We used a machine-learned model to estimate what the named method would give for every value below; these are not calculations or measurements. Some random noise has been added.

The entry for Ge containing interstitial hafnium attached to the vacancy-centred AlV cluster records the ML-predicted HSE06 hybrid DFT interstitial detachment energy (cost of moving the added interstitial far from the cluster, all species neutral) as 2.8 eV.
With exchange and correlation described by ML-predicted HSE06 hybrid DFT, the pair binding energy (neutral pair from neutral constituents, energy cost of separating the pair) for a gold substitutional next to a palladium interstitial in diamond-cubic germanium is about 1.13 eV.
At the ML-predicted HSE06 hybrid DFT level, the sequential binding energy (energy with which the preformed neutral cluster holds one further neutral interstitial) for the palladium interstitial bound to a cluster of one Sn substituted next to a vacancy in Si-I is about 3.0 eV.
The value we adopt for the ML-predicted HSE06 hybrid DFT binding energy (positive if they attract) (between neutral defects) of the H_Ge-Pd_i associate in zinc-blende SiGe (an ordered alloy) is 3.26 eV.
Note on an Ag interstitial next to a substitutional Co atom in α-Ge: binding energy (positive if they attract) (between neutral defects) with ML-predicted HSE06 hybrid DFT is 1.46 eV.
For reference, the ML-predicted HSE06 hybrid DFT binding energy (positive if they attract) (between neutral defects) for a Ru–Sc defect pair (Ru_Si–Sc_Si) in diamond cubic Si (Fd-3m) is 1.2 eV.
In the ML-predicted HSE06 hybrid DFT description of the Zn_Si–Feᵢ center in zinc-blende SiGe (F-43m, chemically ordered alloy), the binding energy (positive if they attract) (between neutral defects) is about 1.8 eV.
Note that the ML-predicted HSE06 hybrid DFT complex binding energy for neutral pair from neutral constituents (energy cost of separating the pair) for the nickel-nickel pair (Ni_Si–Ni_Si) in zincblende Si0.5Ge0.5 (F-43m, no. 216, an ordered alloy) is 0.1 eV.
According to ML-predicted HSE06 hybrid DFT, the association energy (neutral defects, positive means attraction) for W in an interstitial position next to Fe on a lattice site (W_{i}–Fe_{Si}) in silicon-I equals 2.5 eV.
ML-predicted HSE06 hybrid DFT predicts the trapping energy (energy released when the neutral cluster binds one more neutral interstitial) for interstitial sodium bound to a single Be4V defect in diamond-cubic germanium (Fd-3m, #227) to be 2.5 eV.
ML-predicted HSE06 hybrid DFT puts the binding energy of the complex (neutral defects, energy cost of separating the pair) for a complex of a Nb substitutional and the Li interstitial (Nb_Si–Li_i) in Si-I at 1.0 eV.
We report the ML-predicted HSE06 hybrid DFT interstitial trapping energy (energy before capture minus energy after, neutral charge states throughout) for the defect in diamond cubic Si (Fd-3m) made by adding one ruthenium atom in an interstitial position to a dopant-vacancy complex of composition MgV as 3.0 eV.
